Estimated by a model fitted to DFT

1. wurtzite GaN (P63mc), As on Ga's site next to interstitial H: ML-predicted hybrid DFT (HSE06) binding energy (energy released on pairing) for neutral pair from neutral constituents 1.49 eV
2. beta-Ga2O3, complex of a F interstitial and Ge substituting for Ga (F_{i}–Ge_{Ga}): surrogate hybrid DFT (HSE06) binding energy (energy released on pairing) for (Ge_{Ga}-F_{i})× from Ge_{Ga}• + F_{i}′ 0.49 eV
3. 4H-SiC, complex of S substituting for C and Cl substituting for C (S_{C}–Cl_{C}): ML-estimated hybrid DFT (HSE06) (remark: shallow levels aren't counted) (+/3+) defect level above the top of the valence band 1.87 eV
4. o-HfO2 (No. 29), complex of a Cu interstitial and a vacancy on the O sublattice (Cu_{i}–V_{O}): ML-estimated hybrid DFT (HSE06) binding energy (energy released on pairing) for Fermi level in the middle of the gap 0.36 eV
5. Si-I, complex of a Fe interstitial and Zn at a substitutional site (Fe_{i}–Zn_{Si}): ML-hybrid DFT (HSE06) (remark: shallow levels aren't counted) (0/+) defect level above the top of the valence band 0.15 eV
6. diamond-cubic Ge (Fd-3m), Ga on Ge's site next to interstitial vanadium (V, which isn't a vacancy): ML-predicted hybrid DFT (HSE06) (remark: shallow levels aren't counted) (0/+) defect level above the top of the valence band 0.56 eV
7. rhombohedral LaAlO3 (No. 167), complex of Nb substituting for Al and Be substituting for La (Nb_{Al}–Be_{La}): estimated hybrid DFT (HSE06) (remark: shallow levels aren't counted) (0/+) defect level above the top of the valence band 3.96 eV
8. 3C-GaP, complex of a Na interstitial and Te substituting for P (Na_{i}–Te_{P}): surrogate hybrid DFT (HSE06) (remark: shallow levels aren't counted) (0/2+) defect level above the top of the valence band 2.16 eV